Machine-learning estimates, not calculations

With estimated r²SCAN+rVV10, we obtain for orthorhombic Zn2SnO4(010) [spinel (110)] on top of cubic MgRh2O4(110) a work of separation of 2.86 J/m².

Calculations on hexagonal CdS(0001)B on top of orthorhombic CaBr2(100) with estimated r²SCAN+rVV10 yield a work of separation of 0.45 J/m².

Calculations on tetragonal Mo5Si3(101) on top of hexagonal Zr(0001) with estimated r²SCAN+rVV10 yield a work of separation of 4.43 J/m².

Calculations on hexagonal Tc(10-11) on top of pyroxene-type BiGaO3(100) with estimated r²SCAN+rVV10 (remark: this method failed a lab check: work of separation) yield a work of separation of 2.35 J/m².

With estimated r²SCAN+rVV10, we obtain for cubic IrP3(100) on top of cubic PbTiO3(100) a work of separation of 0.92 J/m².

With estimated r²SCAN+rVV10, we obtain for tetragonal Hf2Ge(211) on top of trigonal Ta2C(0001) a work of separation of 4.55 J/m².

With estimated r²SCAN+rVV10, we obtain for P63/mmc C(0001) on Pm-3m TiIr3(111) a work of separation of 0.79 J/m².

With estimated r²SCAN+rVV10, we obtain for R-3c LaCuO3(11-20) on F-43m AlSb(110) (remark: this method failed a lab check: work of separation) a work of separation of 2.16 J/m².

Calculations on the Al(001)–CaF2(110) interface with estimated r²SCAN+rVV10 (remark: this method failed a lab check: a work of adhesion's change between two substrates) yield a work of separation of 0.4 J/m².

Calculations on cubic Cu3Au(100) on top of cubic CuCl(100) with estimated r²SCAN+rVV10 (remark: this method failed a lab check: work of separation) yield a work of separation of 1.7 J/m².

Calculations on hexagonal MoS2(0001) on top of orthorhombic InVO4(010) with estimated r²SCAN+rVV10 yield a work of separation of 0.35 J/m².

With estimated r²SCAN+rVV10, we obtain for C40 TaGe2(10-11) on top of B2 TbMg(111) a work of separation of 2.79 J/m².

With estimated r²SCAN+rVV10, we obtain for tetragonal W5Si3(101) on top of orthorhombic Si2N2O(100) (remark: this method failed a lab check: work of separation) a work of separation of 3.11 J/m².

Calculations on perovskite Ti3AlC(110) on top of cubic CdSe(100) with estimated r²SCAN+rVV10 (remark: this method failed a lab check: work of separation) yield a work of separation of 2.83 J/m².

Calculations on cubic Nb3Pt(110) on top of hexagonal TiB2(10-12) with estimated r²SCAN+rVV10 yield a work of separation of 5.01 J/m².

Calculations on cubic YbHg(110) on top of cubic PrB6(111) with estimated r²SCAN+rVV10 yield a work of separation of 1.79 J/m².